Approximate values from a learned model for known or invented materials (not calculations).

[ML-r2SCAN with HSE06's shift] melt-quenched amorphous Ti0.87Al0.13O1.94 (remark: a learned potential made the glass; this method failed a lab check): estimated Tauc gap = 4.03 eV
[ML-r2SCAN with HSE06's shift] amorphous Ge0.45Ba0.38Ti0.17O1.62 (remark: a learned potential made the glass; this method failed a lab check): estimated Tauc gap = 4.72 eV
[ML-r2SCAN with HSE06's shift] amorphous La0.75Pb0.25O1.375 (remark: a learned potential made the glass; this method failed a lab check): estimated Tauc gap = 3.04 eV
[ML-r2SCAN with HSE06's shift] amorphous Sb3Se88Si9 (remark: a learned potential made the glass; this method failed a lab check): estimated Tauc gap = 1.50 eV